Estimates for ideal, clean interfaces

At the ML-estimated r2SCAN+rVV10 level, TaRu(101)/VN(100) shows a work per unit area to separate the interface into two free surfaces of 3.2 J m-2.
At the ML-estimated r2SCAN+rVV10 level, FeAl3Si2(001)/HoS(100) shows a work per unit area to separate the interface into two free surfaces of 1.63 J m-2.
According to ML-estimated r2SCAN+rVV10, cubic GaN(110)/cubic CdSe(110) has a work per unit area to separate the interface into two free surfaces of 1.1 J m-2.
According to ML-estimated r2SCAN+rVV10, Fm-3m YH2(110) on Pnma Ca3SiO(001) (remark: this method failed a lab check: work of separation) has a work per unit area to separate the interface into two free surfaces of 1.42 J m-2.
According to ML-estimated r2SCAN+rVV10, the Ta-ended Ta2AlC(0001) (211 MAX structure)–Rh(111) interface (remark: this method has passed no lab check, and failed one on pairs that react) has a reversible work per unit area to separate the interface into two free surfaces of 6.19 J m-2.
According to ML-estimated r2SCAN+rVV10, Fd-3m MgCu2(100) on P-3m1 TiSe2(0001) has a work per unit area to separate the interface into two free surfaces of 1.28 J m-2.
According to ML-estimated r2SCAN+rVV10, CuAu(101)/Ti3AlC(100) has a work per unit area to separate the interface into two free surfaces of 3.03 J m-2.
At the ML-estimated r2SCAN+rVV10 level, P4/nmm BaHI(001) on I-42d AgAlTe2(101) shows a work per unit area to separate the interface into two free surfaces of 0.17 J m-2.
According to ML-estimated r2SCAN+rVV10, PtSn2(110)/RuO2(100) has a work per unit area to separate the interface into two free surfaces of 1.23 J m-2.
At the ML-estimated r2SCAN+rVV10 level, I4/mcm Fe2B(001) on I4/mmm SrO2(001) (remark: this method failed a lab check: work of separation) shows a work per unit area to separate the interface into two free surfaces of 4.28 J m-2.
According to ML-estimated r2SCAN+rVV10, CuAu(001)/TiSi2(010) (Fddd) has a work per unit area to separate the interface into two free surfaces of 3.24 J m-2.
According to ML-estimated r2SCAN+rVV10, Li(111)/MgAl2C2(0001) (remark: this method failed a lab check: work of separation) has a work per unit area to separate the interface into two free surfaces of 1.01 J m-2.
According to ML-estimated r2SCAN+rVV10, Pnma HfSi(110) on P63/mmc MoTe2(0001) (remark: this method failed a lab check: work of separation) has a work per unit area to separate the interface into two free surfaces of 0.64 J m-2.
According to ML-estimated r2SCAN+rVV10, KLuS2(0001)/BeS(111)B has a work per unit area to separate the interface into two free surfaces of 0.33 J m-2.
At the ML-estimated r2SCAN+rVV10 level, the Na2O(110) (antifluorite structure)–Al(111) interface (remark: this method failed a lab check: a work of adhesion's change between two substrates) shows a reversible work per unit area to separate the interface into two free surfaces of 1.41 J m-2.
At the ML-estimated r2SCAN+rVV10 level, Ta2Te3(20-1)/WP2(010) shows a work per unit area to separate the interface into two free surfaces of 0.33 J m-2.
According to ML-estimated r2SCAN+rVV10, Ge2As2Te5(0001)/MgPSe3(0001) has a work per unit area to separate the interface into two free surfaces of 0.22 J m-2.
At the ML-estimated r2SCAN+rVV10 level, the Na2O(110) (antifluorite structure)–Sn(100) interface (remark: this method failed a lab check: a work of adhesion's change between two substrates) shows a reversible work per unit area to separate the interface into two free surfaces of 0.96 J m-2.
According to ML-estimated r2SCAN+rVV10, WN(0001)/ZrS3(001) (remark: this method failed a lab check: work of separation) has a work per unit area to separate the interface into two free surfaces of 2.63 J m-2.
According to ML-estimated r2SCAN+rVV10, trigonal Si3N4(10-10)/LaTaO4(001) has a work per unit area to separate the interface into two free surfaces of 2.9 J m-2.
At the ML-estimated r2SCAN+rVV10 level, Zn(0001) on MgTiO3(0001) (ilmenite structure) (remark: this method failed a lab check: a work of adhesion's change between two substrates) shows a reversible work per unit area to separate the interface into two free surfaces of 0.71 J m-2.
According to ML-estimated r2SCAN+rVV10, RuB2(100)/Ag3Sn(021) has a work per unit area to separate the interface into two free surfaces of 2.41 J m-2.
At the ML-estimated r2SCAN+rVV10 level, Cu(100)/Ni3B(010) shows a work per unit area to separate the interface into two free surfaces of 4.17 J m-2.
At the ML-estimated r2SCAN+rVV10 level, Fm-3m Li2Te(110) on Pm-3m KHgF3(110) shows a work per unit area to separate the interface into two free surfaces of 1.57 J m-2.